Q: What does ML-r2SCAN+rVV10 give for Th4In4Na2N5 (P-3m1)?
A: The incompressibility is 58 GPa.